ML-r²SCAN+rVV10 gives rhombohedral ThP2Se6 in R3, No. 146 (at a temperature of 300 K) a median heat-carrier MFP of 29 nm.

ML-r²SCAN+U predicts that orthorhombic FeNiCaF6 in Pmc21, No. 26 (at a temperature of 300 K) has a median heat-carrier MFP of 9 nm.

ML-r2SCAN predicts that triclinic Mo2NbSr4AsN10 in P-1, No. 2 (at a temperature of 300 K) has a median heat-carrier MFP of 22 nm.

ML-r²SCAN+rVV10 predicts that Ra3LaYS6 in R-3c (at 300 K) has a median heat-carrier MFP of 38 nm.

ML-r2SCAN predicts that monoclinic Sr2MoO7S in P21, No. 4 (at a temperature of 300 K) has a median heat-carrier MFP of 9 nm.

ML-r2SCAN predicts that monoclinic Ti4Y3LuO14 in C2/c, No. 15 (at a temperature of 300 K) has a median heat-carrier MFP of 6 nm.

ML-r2SCAN gives hexagonal Ce2KN3 in P63/mmc, No. 194 (at a temperature of 300 K) a median heat-carrier MFP of 19 nm.

ML-r²SCAN+rVV10 predicts that monoclinic Ca2Al2Te3As2Pd2 in P21, No. 4 (at a temperature of 300 K) has a median heat-carrier MFP of 10 nm.

ML-r2SCAN gives Zn2PS in P21/m (at 300 K) a median heat-carrier MFP of 35 nm.

ML-r2SCAN gives rhombohedral Sn3MgAu2S8 in R-3m, No. 166 (at a temperature of 300 K) a median heat-carrier MFP of 5 nm.

ML-r²SCAN+rVV10 predicts that monoclinic AuYBaTe3 in P21/m, No. 11 (at a temperature of 300 K) has a median heat-carrier MFP of 19 nm.

ML-r²SCAN+rVV10 predicts that rhombohedral GdLaBa3S6 in R-3c, No. 167 (at a temperature of 300 K) has a median heat-carrier MFP of 32 nm.